Estimates, from a fitted model

Columns: ML-estimated atomic volume [Å³ per atom]; ML-estimated thermal conductivity k [W/(m K)]; ML-estimated formation enthalpy [eV/atom]; ML-estimated Debye temperature Θ_D [kelvins]; ML-estimated volume modulus [GPa]
Ge2Zn3Ag2S8 | 21, 0.9, -0.64, 290, 61
La2VS5 | 22, 1.1, -1.93, 300, 69
Ta2Mo3O11 (space group P21212, orthorhombic) | 11.4, 4.9, -2.49, 510, 208
Na2Sb | 29, 1.2, -0.48, 220, 21.2
SbP0.04As0.96 | 26, 2.4, -0.04, 230, 46.7
Ca(AsBr6)Br | 34, 0.9, -0.98, 130, 12.3
MgCo3S5 | 16.0, 4.8, -0.71, 400, 96
Sr2NiGa2O6 | 13.6, 2.4, -2.43, 390, 112
Zr5Si6Pt4 | 16.3, 11, -1.14, 370, 186
Cl12MoSe1.9Te0.1 | 27, 0.9, -0.63, 160, 11.4
NdAlGa | 23, 16, -0.66, 330, 69
NP2Cl3 | 25, 2.1, -0.60, 170, 9.3
Pr3SiN | 23, 11, -1.03, 280, 81
MnZn2Si0.4Ti0.6H2O6 | 10.8, 2.0, -2.02, 430, 103
PbSnF4 (space group P4/nmm, tetragonal) | 16.7, 0.9, -2.33, 180, 32.7
PrP2Ir3 | 16.1, 12, -0.90, 300, 199